ML estimates for real and hypothetical materials (not first-principles results):

Formula & Symmetry & Case & Method & Remark & Result \\
\hline
BaZn2Ge2O7 & Pmn21 & vacancy on the Ge sublattice, in the growth that favours it most & ML-r2SCAN with HSE06 band edges & further charges may be stable & defect formation energy E^f for a mid-gap Fermi level 5.23 eV \\
HgBaSe2 & Pna21 & native Hg interstitial, in the growth that favours it most & ML-r2SCAN with HSE06 band edges & further charges may be stable & defect formation energy E^f for a mid-gap Fermi level 0.71 eV \\
CdAl3Sb3Te & Pmm2 & H in an interstitial position & an ML model of the study of a defect (r2SCAN, against HSE06's band edges) & further charges may be stable & energy of formation of the defect with the Fermi energy at the gap centre, in the growth limit that favours it 1.45 eV \\
Zr(CO3)2 & P42/nmc & Zr-on-C antisite defect, in the growth that favours it most & ML-r2SCAN+rVV10 with HSE06 band edges & further charges may be stable & defect formation energy E^f for a mid-gap Fermi level 2.05 eV \\
HfO2 & P42/mnm & Hf vacancy, in the growth that favours it most & ML-r2SCAN with HSE06 band edges & further charges may be stable & defect formation energy E^f for a mid-gap Fermi level 2.63 eV \\
LaAlO3 & R-3c & Si atom occupying an Al lattice site, in the growth that favours it most & ML-r2SCAN with HSE06 band edges & further charges may be stable & defect formation energy E^f for a mid-gap Fermi level -0.28 eV \\
Y3Au3Te4 & I-43d & Y-on-Au antisite defect, in the growth that favours it most & ML-r2SCAN with HSE06 band edges & further charges may be stable & defect formation energy E^f for a mid-gap Fermi level 4.34 eV \\
Ba5Sb4 & Cmce & O on Sb's site, in the growth that favours it most & ML-r2SCAN+rVV10 with HSE06 band edges & further charges may be stable & defect formation energy E^f for a mid-gap Fermi level 1.76 eV \\
MgTe & P63mc & Co atom occupying a Mg lattice site, in the growth that favours it most & ML-r2SCAN+rVV10 with HSE06 band edges & further charges may be stable & defect formation energy E^f for a mid-gap Fermi level 0.72 eV \\
GdY17Ga6O36 & Cm & Tm atom occupying an Y lattice site, in the growth that favours it most & ML-r2SCAN with HSE06 band edges & further charges may be stable & defect formation energy E^f for a mid-gap Fermi level 0.02 eV \\
TlGaGeS3 & P21/m & Ce atom occupying a Ge lattice site, in the growth that favours it most & ML-r2SCAN with HSE06 band edges & further charges may be stable & defect formation energy E^f for a mid-gap Fermi level 2.19 eV \\
smirnite (Bi2O2(TeO3)) & - & C atom occupying a Bi lattice site, in the growth that favours it most & ML-r2SCAN+rVV10 with HSE06 band edges & further charges may be stable & defect formation energy E^f for a mid-gap Fermi level 1.99 eV \\
ZnSb2 & P43212 & vacancy on the Sb sublattice, in the growth that favours it most & ML-r2SCAN with HSE06 band edges & further charges may be stable & defect formation energy E^f for a mid-gap Fermi level 1.97 eV \\
SiInSnP & R3m & vacancy on the In sublattice & an ML model of the study of a defect (r2SCAN, against HSE06's band edges) & further charges may be stable & energy of formation of the defect with the Fermi energy at the gap centre, in the growth limit that favours it 2.11 eV \\
ordered Sn0.75Ge0.25Te & I-43m & vacancy on the Te sublattice, in the growth that favours it most & ML-r2SCAN+rVV10 with HSE06 band edges & further charges may be stable & defect formation energy E^f for a mid-gap Fermi level 1.78 eV \\
Ag2ZnSiS4 & Pc & F atom occupying a S lattice site, in the growth that favours it most & ML-r2SCAN with HSE06 band edges & further charges may be stable & defect formation energy E^f for a mid-gap Fermi level 1.28 eV \\
BaGa2Ge2O8 & P21/c & F atom occupying an O lattice site, in the growth that favours it most & ML-r2SCAN with HSE06 band edges & further charges may be stable & defect formation energy E^f for a mid-gap Fermi level 0.44 eV \\
ZnInAsSe & R3m & La atom occupying a Zn lattice site & an ML model of the study of a defect (r2SCAN+rVV10, against HSE06's band edges, with one trapped carrier's self-interaction removed) & further charges may be stable & energy of formation of the defect with the Fermi energy at the gap centre, in the growth limit that favours it 1.52 eV \\
ordered InAs0.75P0.25 & P-43m & H in an interstitial position & an ML model of the study of a defect (r2SCAN+rVV10, against HSE06's band edges) & further charges may be stable & energy of formation of the defect with the Fermi energy at the gap centre, in the growth limit that favours it 1.36 eV \\
SiO2 & P3221 & P on O's site & an ML model of the study of a defect (r2SCAN, against HSE06's band edges) & further charges may be stable & energy of formation of the defect with the Fermi energy at the gap centre, in the growth limit that favours it 3.67 eV \\
triclinic CaGe2O5 & - & Cl atom occupying an O lattice site, in the growth that favours it most & ML-r2SCAN with HSE06 band edges & further charges may be stable & defect formation energy E^f for a mid-gap Fermi level 1.59 eV \\
SrCaMgP2 & Cmc21 & La atom occupying a Ca lattice site & an ML model of the study of a defect (r2SCAN, against HSE06's band edges) & further charges may be stable & energy of formation of the defect with the Fermi energy at the gap centre, in the growth limit that favours it -0.14 eV \\
Ag2AlBSe4 & I-4 & Pt atom occupying an Al lattice site, in the growth that favours it most & ML-r2SCAN with HSE06 band edges & further charges may be stable & defect formation energy E^f for a mid-gap Fermi level 1.65 eV \\
CuCoVO6 & P2/m & Ni atom occupying a Cu lattice site, in the growth that favours it most & ML-r2SCAN with HSE06 band edges & further charges may be stable & defect formation energy E^f for a mid-gap Fermi level -0.04 eV \\